Estimates, from a fitted model

Columns: ML-estimated energy gap [eV]; ML-estimated formation enthalpy [eV/at.]
ScO66 | 3.2, -0.03
Sr4Sn1.25Pb0.75Se9 | 1.6, -1.39
Fm-3m Ba0.25Pb0.75Se | 0.8, -0.92
Pr0.4Y0.6H3 | 2.4, -0.62
Gd0.89Eu0.11H3O3 | 5.5, -2.08
Zn0.92In0.08S | 3.4, -1.02
Ga1.7Sb0.3Se0.3 | 0.78, -0.20
NaCuZrS3 | 1.5, -1.39